Machine-learning estimates for real and hypothetical materials

ML-r2SCAN+rVV10 run on amorphous Si34Sb33Zn33 oxide (remark: a learned potential made the glass) finished: energy of formation ΔE_f = -2.07 eV per atom
ML-HSE06 run on KBaCdPTe (Cmc2₁, orthorhombic), V_Cd (remark: further charges may be stable) finished: E(0/+) - E_VBM = 0.31 eV
ML-r2SCAN+rVV10 run on Ag3InHfTe4 (P-43m) finished: hole effective mass m_h* = 0.84 mₑ
ML-r2SCAN with HSE06 band edges run on C₆H₁₀N₂O₂ (P1̄, triclinic), Fe_O (remark: further charges may be stable) finished: E(0/+) - E_VBM = 1.75 eV